Estimated by a model fitted to DFT

- ferroelectric orthorhombic HfO₂, Ti–Fe complex (TiHf–FeHf): ML-HSE06 hybrid DFT binding energy for (Fe_Hf-Ti_Hf)²⁺ formed from Fe_Hf⁺ + Ti_Hf⁺ (positive if bound) 0.02 eV